Machine-learning estimates, not calculations

ScGe(001) (Cmcm) on a Cu3PSe4(010) (Pmn21) substrate
functional: ML-predicted r²SCAN+rVV10
remark: this method failed a lab check: work of separation
work of separation: 1.49 J/m²

SrAg5(0001) (P6/mmm) on an AlAs(110) (F-43m) substrate
functional: ML-predicted r²SCAN+rVV10
remark: this method failed a lab check: work of separation
work of separation: 1.28 J/m²

InTe(111) (Fm-3m) on a BaMg2As2(0001) (P-3m1) substrate
functional: ML-predicted r²SCAN+rVV10
remark: this method failed a lab check: work of separation
work of separation: 0.68 J/m²

Ni3S2(10-11) (R32) on a HoMg(100) (Pm-3m) substrate
functional: ML-predicted r²SCAN+rVV10
work of separation: 2.98 J/m²

V3B2(100) (P4/mbm) on a TaSb2(20-1) (C2/m) substrate
functional: ML-predicted r²SCAN+rVV10
work of separation: 3.04 J/m²

Co(0001) (P63/mmc) on a FeNi3(110) (Pm-3m) substrate
functional: ML-predicted r²SCAN+rVV10
work of separation: 4.22 J/m²

ThN(100) (Fm-3m) on a CdSe(11-20) (P63mc) substrate
functional: ML-predicted r²SCAN+rVV10
remark: this method failed a lab check: work of separation
work of separation: 1.18 J/m²

Ba2ZnN2(101) (I4/mmm) on a CaMg2Sb2(0001) (P-3m1) substrate
functional: ML-predicted r²SCAN+rVV10
work of separation: 1.04 J/m²

ZnS(100) (F-43m) on a RbI(100) (Fm-3m) substrate
functional: ML-predicted r²SCAN+rVV10
work of separation: 0.55 J/m²

Hf5Al3N(10-11) (P63/mcm) on a CaCl2(010) (Pnnm) substrate
functional: ML-predicted r²SCAN+rVV10
remark: this method failed a lab check: work of separation
work of separation: 0.7 J/m²

CdCl2(0001) (R-3m) on a Na4OI2(001) (I4/mmm) substrate
functional: ML-predicted r²SCAN+rVV10
work of separation: 0.17 J/m²

MoP(10-11) (P-6m2) on a PbSe(100) (Fm-3m) substrate
functional: ML-predicted r²SCAN+rVV10
remark: this method failed a lab check: work of separation
work of separation: 1.75 J/m²

ScPd3(110) (Pm-3m) on an AgIn5Se8(001) (P-42m) substrate
functional: ML-predicted r²SCAN+rVV10
remark: this method failed a lab check: work of separation
work of separation: 1.64 J/m²

P6222 TaGe2(0001) on R32 Ni3Se2(10-11)
functional: ML-predicted r²SCAN+rVV10
work of separation: 2.12 J/m²

Fm-3m Pt(111) on C2/m Ni3Sn4(20-1)
functional: ML-predicted r²SCAN+rVV10
work of separation: 3.2 J/m²

ZrN(100) (Fm-3m) on a SrSn(111) (Cmcm) substrate
functional: ML-predicted r²SCAN+rVV10
work of separation: 1.04 J/m²